compound  space group  case  theory  remark  result
BaK$_2$(TaO$_3$)$_2$F$_2$ (110)  Cmcm, #63  from the bulk band edges  ML-HSE06  -  ionization potential (IP) 6.39 eV
Mg32V7MoO40  Imma  -  ML-r2SCAN+U  -  m$_h$ 19.1 m0
Au5Zn  C2/m  -  ML-r2SCAN  -  predicted band gap 0.00 eV
GaVO$_4$  Cmmm, #65  -  ML-r2SCAN+rVV10  -  predicted band gap 0.68 eV
a-Zr$_{0.74}$Ta$_{0.26}$O$_x$  -  -  ML-r2SCAN  a learned potential made the glass  static relative permittivity 22.9
a-Hf-Si-Al-O-N (cation ratio Hf:Si:Al = 56:30:14, N/(N+O) = 0.5)  -  -  ML-r2SCAN+rVV10  a learned potential made the glass  ΔE$_f$ -2.40 eV atom⁻¹
Ti2TaBi  Pnnm  (010) surface  ML-r2SCAN  -  work function φ 4.17 eV
ScGa2 on CdSe(0001)  -  -  ML-r2SCAN  -  interfacial energy -0.35 J/m^2
Ga$_{0.5}$Al$_{0.5}$Sb/In$_{0.875}$Al$_{0.0625}$Ga$_{0.0625}$As heterojunction, strained to AlSb (001)  -  -  ML-HSE06 + SOC  this method failed a lab check  CBM of the second layer relative to the first layer -1.22 eV
Ti$_2$Al  P-62m, #189  -  ML-r2SCAN, quasi-harmonic to first order  -  α$_V$/3 at 300 K (r2SCAN) 8.4 ppm/°C
La$_7$YO$_{12}$  I2$_1$2$_1$2$_1$, #24  at a temperature of 300 K  ML-r2SCAN  -  lattice contribution to thermal conductivity in the isotopically pure limit 5.6 W m-1 K-1
Zn(IO$_3$)(OH)  Pca2$_1$, #29  -  ML-HSE06  -  predicted band gap 5.07 eV
Co$_4$PPdTe$_2$  P2/m, #10  -  ML-HSE06  -  predicted band gap 0.00 eV
CaGa$_2$GeSiO$_8$  P-1, #2  -  ML-GW (G0W0 from r2SCAN)  -  predicted band gap 6.56 eV
amorphous silicon-boron (46 at.% Si and 54 at.% B, 2.251 g/cm3)  -  -  ML-r2SCAN+rVV10  a learned potential made the glass  elastic modulus 154 GPa
Au  Fm-3m, #225  Ru at infinite dilution  ML-r2SCAN  -  solution energy referenced to the solute's elemental chemical potential 1.41 eV